Estimates from a network trained on simulations for materials that may not exist (not calculations).

| compound | space group | case | functional | remark | result |
|---|---|---|---|---|---|
| VN(100)–1L MoS₂ interface | - | - | ML-r2SCAN+rVV10 with HSE06 band edges | this method failed a lab check | electron barrier 0.22 eV |
| CuAu(101)/BaSO₄(100) stack | - | - | ML-r2SCAN+rVV10 | this method failed a lab check | work of separation 0.47 J/m² |
| amorphous Ca45B34Si21 oxide | - | - | ML-r2SCAN with HSE06's shift | a learned potential made the glass; this method failed a lab check | estimated Tauc gap 6.45 eV |
| orthorhombic Pd₃BaSi₅ | Amm2 | (100) face | ML-r2SCAN | - | surface energy 0.95 J/m² |
| Ag2ScAlO4 | I-42m | - | ML-HSE06 | - | formation energy -2.05 eV per atom |
| Pbcm PbO(100) on P21/m HfSe3(101), fit 2 | - | - | ML-r2SCAN+rVV10 | this method failed a lab check | work of separation 0.24 J/m² |
| BaHf0.75Ti0.25O3/CaZrO3 on KTaO3(001) | - | - | an ML model of a dielectric-dependent hybrid + SOC | this method failed a lab check | electron barrier from the first layer into the second 1.46 eV |
| a-Y₀.₇₈Si₀.₂₂O₁.₆₁ | - | - | ML-r2SCAN with HSE06's shift | a learned potential made the glass; this method failed a lab check | estimated Tauc gap 5.64 eV |
| Tl₃In/Al₂O₃ gate stack | - | - | ML-r2SCAN | a learned potential made the glass | unrelaxed work of separation 0.31 J/m² |
| Mg7Pd2Ga2 | Cm | - | ML-r2SCAN | - | estimated band gap 0.00 eV |
| tetragonal MgP₂ | P4₃2₁2 | C substitutional on P | ML-HSE06 | further charges may be stable | transition level above valence band (0/-1) 0.97 eV |
| orthorhombic VMg₂N₃ | Cmc2₁ | Si substitutional on vanadium | ML-HSE06 | further charges may be stable | transition level above valence band (0/-1) 0.68 eV |
| Cu(111)–1L WSe₂ interface | - | - | ML-r2SCAN+rVV10 | - | unrelaxed work of separation 0.78 J/m² |
| tetragonal Zn₂GeSiN₄ | I-4 | Sn substitutional on Si | ML-HSE06 | further charges may be stable | transition level above valence band (0/-1) 4.29 eV |
| Mg in Cu at 600 K | - | - | ML-r2SCAN | - | free energy of segregation to grain boundaries -0.46 eV |
| Cd dissolved in Ti at 600 K | - | - | ML-r2SCAN | - | free energy of segregation to grain boundaries -0.26 eV |
| monoclinic LuPO₄ | P2/c | P-site vacancy | ML-r2SCAN with HSE06 band edges | further charges may be stable | transition level above valence band (0/-1) 2.78 eV |
| cubic Al₇La₆O₁₆ | I-43d | paired Al-on-La and La-on-Al antisites, charge: 0 | ML-r2SCAN | - | energy to exchange two nearby atoms 4.42 eV |
| Ni(111)–1L PtSe₂ interface | - | - | ML-r2SCAN+rVV10 | - | unrelaxed work of separation 1.63 J/m² |
| trigonal ZrIn₂SrN₄ | P3m1 | - | ML-r2SCAN | - | estimated band gap 0.76 eV |
| PdBi₂ on AlP(001) | - | - | ML-r2SCAN with HSE06 band edges | this method failed a lab check | electron barrier 0.81 eV |
| TiGe4Te5 | Cm | - | ML-r2SCAN+rVV10 | - | mean lattice thermal conductivity with one isotope of each element at 300 K by the Boltzmann equation in r2SCAN 2.66 W/(m K) |
| rhombohedral Cu₄Ba₃ | R-3 | (11-20) face | ML-r2SCAN+rVV10 | - | work function 2.36 eV |
| triclinic Nb₄Na₁₃O₁₇ | P-1 | - | ML-HSE06 | - | electronic permittivity 3.03 |
| tetragonal Y₅SiAs₄ | I4/m | (001) face | ML-r2SCAN | - | work function 4.25 eV |
| triclinic Cu₉Mg₂LaP₂S₉ | P-1 | Mg on the S site | ML-r2SCAN+rVV10 with HSE06 band edges | further charges may be stable | transition level above valence band (0/-1) 1.26 eV |
| tetragonal WRaO₄ | I4₁/amd | (101) face | ML-r2SCAN+rVV10 | - | surface energy 0.53 J/m² |
| hexagonal AlZnDy | P-62m | (20-21) face | ML-r2SCAN | - | surface energy 1.42 J/m² |
| Re₃B on N-terminated diamond(111) | - | - | ML-r2SCAN | - | interface energy 5.07 J/m² |
| monoclinic Yb₅As₂O₁₀Cl | Pm | - | ML-HSE06 | - | estimated band gap 2.79 eV |
| orthorhombic Ta₂BaO₆ | Pnma | paired Ba-on-Ta and Ta-on-Ba antisites, charge: 0 | ML-r2SCAN | - | energy to exchange two nearby atoms 6.63 eV |
| orthorhombic Ni₂VPt | Cmcm | (001) face | an ML model of the study of adsorption in HSE06 (starting from r2SCAN's structures) | - | adsorption energy of H by HSE06 -0.84 eV |